Surrogate-model predictions

When the Fe_Hf-S_O complex in HfZrO4 (Pc) (an ordered alloy) is calculated with ML-estimated HSE06, the binding energy of the +7 complex is 1.42 eV.
We ran surrogate HSE06 on Ge on Zr's site next to interstitial Na in monoclinic ZrO2 (remark: shallow levels aren't counted) and found that its ε(+1/-1) referenced to the valence band edge is 3.56 eV.
We ran surrogate HSE06 on F substituting for N paired with interstitial Ga in wurtzite GaN (P63mc) (remark: shallow levels aren't counted) and found that its ε(0/-1) above the valence band maximum is 3.1 eV.
We ran ML-estimated HSE06 on Lu on Hf's site next to Mo on Hf's site in monoclinic HfO2 (P21/c) (remark: shallow levels aren't counted) and found that its energy of the -1/-2 transition below the conduction band bottom is 0.86 eV.
When the nearest-neighbour pair of Al substituting for Ga and a single N atom replacing O in monoclinic Ga2O3 is calculated with ML-estimated HSE06, the complex binding energy with E_F at the host's own trapped hole's level is -0.53 eV.
When the nearest-neighbour pair of the I-on-C substitution and P substituting for Si in 4H-SiC is calculated with ML-HSE06, the binding energy evaluated at the conduction band's bottom is 1.44 eV.
We ran surrogate HSE06 on a complex of a Fe atom occupying an Al site and a Cu_i interstitial in α-Al2O3 (remark: shallow levels aren't counted) and found that its energy of the 0/-1 transition above the valence band top is 6.66 eV.
We ran estimated HSE06 on a Ga_N substitution next to tungsten replacing an aluminum atom in 2H-AlN (remark: shallow levels aren't counted) and found that its E(-1/-2) − E_VBM is 5.04 eV.
When the Na_Ge-Cl_i complex in rutile GeO2 (P42/mnm) is calculated with ML-predicted HSE06, the Fermi-level-dependent binding energy at the conduction band's bottom is 0.84 eV.
When Ge_int carrying total charge -2 in α-quartz SiO2 is calculated with ML-estimated HSE06, the migration barrier is 1.06 eV.
We ran ML-estimated HSE06 on Si substituting for La beside substitutional Ba on the La sublattice in hexagonal La2O3 and found that its binding energy with pair and constituents neutral is 4.58 eV.
When the 0 state of interstitial Cr in zinc-blende BAs is calculated with ML-predicted HSE06, the rate-limiting migration barrier is 2.26 eV.
When a complex of substitutional As on the Si sublattice and P on the Si site in β-Si3N4 (P63/m) is calculated with ML-HSE06, the fixed-charge binding energy (q = -2) is 0.46 eV.
We ran ML-HSE06 on Zn on Y's site next to interstitial K in bixbyite Y2O3 and found that its binding energy (positive if they attract) (Zn_Y(+1) + K_i(+1) → Zn_Y–K_i(+2)) is 0.44 eV.
When an extra H atom between lattice sites and substitutional La on the Ga site on neighbouring sites in zinc-blende GaAs is calculated with surrogate HSE06, the binding energy (attraction positive) for La_Ga(0) + H_i(+1) → La_Ga–H_i(+1) is 0.36 eV.
We ran estimated HSE06 on an extra, interstitial Cr atom next to an extra, interstitial N atom in sphalerite-type CdTe and found that its binding energy (positive if they attract) (Cr_i(+1) + N_i(0) → Cr_i–N_i(+1)) is 1.11 eV.
We ran ML-estimated HSE06 on an O interstitial beside Mg replacing a Si atom in diamond cubic Si (Fd-3m) (remark: shallow levels aren't counted) and found that its 0/-1 thermodynamic level below the CBM is 0.13 eV.
We ran surrogate HSE06 on a complex of silicon substituting for oxygen and interstitial sodium in anatase TiO2 (remark: shallow levels aren't counted) and found that its (+7/+5) level measured from the valence band maximum is 2.22 eV.
When a complex of a La atom occupying a B site and interstitial C in bulk hexagonal BN is calculated with surrogate HSE06 (remark: shallow levels aren't counted), the +2/+1 thermodynamic level (from VBM) is 1.03 eV.
We ran ML-predicted HSE06 on the Au_C-Si_C pair in cubic diamond (C) and found that its binding energy when E_F lies at mid-gap is 1.42 eV.
When Cl on Sb's site next to interstitial Cu in zinc-blende GaSb (F-43m) is calculated with surrogate HSE06, the neutral complex dissociation energy is 0.49 eV.
When the 1NN complex of the N_Se substitutional defect with one Na atom in place of a host W atom in 2H-WSe2 is calculated with ML-HSE06 (remark: shallow levels aren't counted), the charge transition level (-1/-2) below the conduction band minimum is 0.68 eV.
When one Mn atom in an interstitial position and Re at a site normally held by Cu on neighbouring sites in cuprite Cu2O is calculated with surrogate HSE06, the binding energy for E_F pinned at the valence band's top is -1.38 eV.
We ran ML-predicted HSE06 on Ga in interstitial configuration in charge state +1 in ZnO (wurtzite) and found that its diffusion barrier is 0.77 eV.